These calculated values have been blurred a little, so none is exact

compound	symmetry	case	theory	remark	result
monoclinic zirconium(IV) oxide	-	F–Al defect pair (F<sub>i</sub>–Al<sub>Zr</sub>)	approximate HSE	Al_Zr–F_i can rearrange into a lower defect; F_i can rearrange into a lower defect	E<sub>b</sub> (n-type limit, E<sub>F</sub> = E<sub>c</sub>, isolated defects minus complex) 0.44 eV
monoclinic hafnium(IV) oxide	-	Y–C defect pair (Y<sub>Hf</sub>–C<sub>O</sub>)	approximate HSE	-	E<sub>b</sub> (C<sub>O</sub><sup>•••</sup> + Y<sub>Hf</sub>′ -> (C<sub>O</sub>-Y<sub>Hf</sub>)<sup>••</sup>, isolated defects minus complex) 0.9 eV
h-boron nitride	P6<sub>3</sub>/mmc, no. 194	N–Be defect pair (N<sub>B</sub>–Be<sub>B</sub>)	approximate HSE	-	E<sub>b</sub> (neutral pair from neutral constituents, isolated defects minus complex) 2.96 eV
diamond-cubic Ge	Fd-3m	Si on Ge's site next to a vacancy of Ge	approximate HSE	-	E<sub>b</sub> (neutral pair from neutral constituents, isolated defects minus complex) -0.18 eV
carbon	Fd-3m, no. 227	H–N defect pair (H<sub>i</sub>–N<sub>C</sub>)	approximate HSE	-	E<sub>b</sub> (N<sub>C</sub><sup>×</sup> + H<sub>i</sub><sup>×</sup> -> (N<sub>C</sub>-H<sub>i</sub>)<sup>×</sup>, isolated defects minus complex) 3.56 eV
hafnium zirconate	Pc, no. 7	vacancy–W defect pair (V<sub>Hf</sub>–W<sub>Hf</sub>), an ordered alloy	approximate HSE	W_Hf–v_Hf can rearrange into a lower defect; v_Hf can rearrange into a lower defect; a level of W_Hf–v_Hf may be missing	E<sub>b</sub> (W<sub>Hf</sub><sup>••</sup> + V<sub>Hf</sub>′′′′ -> (W<sub>Hf</sub>-V<sub>Hf</sub>)′′, isolated defects minus complex) 1.65 eV
indium gallium zinc oxide	P2/m, no. 10	O–Sn defect pair (O<sub>i</sub>–Sn<sub>Ga</sub>), an ordered alloy	approximate HSE	Sn_Ga–O_i(+1) is lower with its parts further apart	E<sub>b</sub> (Sn<sub>Ga</sub><sup>•</sup> + O<sub>i</sub><sup>×</sup> -> (Sn<sub>Ga</sub>-O<sub>i</sub>)<sup>•</sup>, isolated defects minus complex) -0.03 eV
rhombohedral lanthanum aluminium oxide	R-3c, no. 167	vacancy–Hf defect pair (V<sub>O</sub>–Hf<sub>Al</sub>)	approximate HSE	-	E<sub>b</sub> (Hf<sub>Al</sub><sup>•</sup> + V<sub>O</sub><sup>×</sup> -> (Hf<sub>Al</sub>-V<sub>O</sub>)<sup>•</sup>, isolated defects minus complex) 0.07 eV
monoclinic gallium sesquioxide	-	N–In defect pair (N<sub>O</sub>–In<sub>Ga</sub>)	approximate HSE	-	E<sub>b</sub> (In<sub>Ga</sub><sup>×</sup> + N<sub>O</sub>′ -> (In<sub>Ga</sub>-N<sub>O</sub>)′, isolated defects minus complex) 0.22 eV
CuAu-I ordered InGaAs<sub>2</sub>	-	vacancy–Be defect pair (V<sub>In</sub>–Be<sub>Ga</sub>), an ordered alloy	approximate HSE	Be_Ga–v_In can rearrange into a lower defect; v_In can rearrange into a lower defect	E<sub>b</sub> (Be<sub>Ga</sub>′ + V<sub>In</sub>′ -> (Be<sub>Ga</sub>-V<sub>In</sub>)′′, isolated defects minus complex) -0.57 eV
CaF2	Fm-3m	O on F's site next to interstitial H	approximate HSE	-	E<sub>b</sub> (neutral pair from neutral constituents, isolated defects minus complex) 4.87 eV
alpha-aluminum(III) oxide	-	Ti–C defect pair (Ti<sub>Al</sub>–C<sub>Al</sub>)	approximate HSE	C_Al–Ti_Al(-3) has rearranged away from the named sites; the host may rearrange around C_Al(-3)	E<sub>b</sub> (C<sub>Al</sub>′′′ + Ti<sub>Al</sub><sup>×</sup> -> (C<sub>Al</sub>-Ti<sub>Al</sub>)′′′, isolated defects minus complex) 1.65 eV